Neural-network predictions (not calculations)

## Ba2YCu2CoO7 (space group Ima2)
ML-r2SCAN+U results
distance to the next valence band of its spin: 0.002 eV

## Rb2MnVF6 (space group No. 9)
ML-r2SCAN+U results
distance to the next valence band of its spin: 0.001 eV

## Cs4K6Hf2VSb4Te16 (space group No. 12)
ML-r2SCAN+rVV10 results
distance to the next valence band of its spin: 0.055 eV

## Rb2MnTe2 (space group No. 72)
ML-r2SCAN+rVV10 results
distance to the next valence band of its spin: 0.000 eV

## La2US6 (space group No. 71)
ML-r2SCAN results
distance to the next valence band of its spin: 0.157 eV

## Cu2GeMoO6 (space group P-1)
ML-r2SCAN results
distance to the next valence band of its spin: 0.040 eV

## Ni2(TeO3)F2 (space group Pnma)
ML-r2SCAN+U results
distance to the next valence band of its spin: 0.001 eV

## USiS4 (space group No. 141)
ML-r2SCAN+U results
distance to the next valence band of its spin: 0.005 eV

## Ba2BiOsO6 (space group No. 12)
ML-r2SCAN results
distance to the next valence band of its spin: 0.135 eV

## CuTa3O7 (space group No. 62)
ML-r2SCAN+U results
distance to the next valence band of its spin: 0.001 eV

## Ni3Ge2Nb2O12 (space group C2/m)
ML-r2SCAN results
distance to the next valence band of its spin: 0.033 eV

## ZnCaNp2O8 (space group No. 13)
ML-r2SCAN results
distance to the next valence band of its spin: 0.011 eV

## NaTlMnBr6 (space group P312)
ML-r2SCAN+U+rVV10 results
distance to the next valence band of its spin: 0.017 eV

## Cs2SrMnBr6 (space group P-3m1)
ML-r2SCAN+U+rVV10 results
distance to the next valence band of its spin: 0.012 eV

## NiPdCl6 (space group No. 163)
ML-r2SCAN+U+rVV10 results
distance to the next valence band of its spin: 0.002 eV

## RbLaMnTe3 (space group No. 63)
ML-r2SCAN+rVV10 results
distance to the next valence band of its spin: 0.000 eV

## VMnCrO6 (space group P-31c)
ML-r2SCAN+U results
distance to the next valence band of its spin: 0.005 eV

## VSbS4 (space group No. 12)
ML-r2SCAN+rVV10 results
distance to the next valence band of its spin: 0.108 eV

## Na4Co7(AsO4)6 (space group No. 8)
ML-r2SCAN+U results
distance to the next valence band of its spin: 0.028 eV

## Na2CeSbSe4 (space group No. 10)
ML-r2SCAN+rVV10 results
distance to the next valence band of its spin: 1.159 eV

## Sr6YCr(BO3)6 (space group No. 148)
ML-r2SCAN+U results
distance to the next valence band of its spin: 0.007 eV

## Sr3HgMn2O9 (space group No. 121)
ML-r2SCAN results
distance to the next valence band of its spin: 0.020 eV

## Tl2VPaBr8 (space group P2/m)
ML-r2SCAN+rVV10 results
distance to the next valence band of its spin: 0.261 eV

## MnGeO2 (space group No. 4)
ML-r2SCAN+U+rVV10 results
distance to the next valence band of its spin: 0.076 eV